Surrogate-model predictions.

1. (110) LaNi2Sb2 surface [C2/m]: ML-r2SCAN+rVV10 surface energy per unit area 1.09 J/m²
2. PtS2 [Pnnm]: ML-r²SCAN high-frequency dielectric constant 15.5
3. amorphous Ge54In10Te36: ML-r2SCAN+rVV10 (remark: a learned potential made the glass) ρ 5.59 g/cc
4. amorphous Te-Se-Ge (32 at.% Se and 31 at.% Ge, balance Te): ML-r2SCAN with HSE06's shift (remark: a learned potential made the glass; this method failed a lab check) predicted optical band gap (Tauc) 0.83 eV
5. YNi2 (110)/BaO (100) junction: ML-r2SCAN+rVV10 (remark: this method failed a lab check) work of separation W_sep 1.51 J/m²
6. film of Rh3W on HfSiO4: ML-r²SCAN (remark: a learned potential made the glass; this method failed a lab check) Φ_m,eff 4.68 eV
7. Os [P63/mmc], dilute Ca dopant: ML-r²SCAN enthalpy of dissolution of the solute from its elemental form 3.89 eV
8. GaP (110)/rhombohedral Al2O3 (01-12) heterointerface, fit 2: ML-r2SCAN+rVV10 with HSE06 band edges valence band step from Al2O3 to GaP 3.51 eV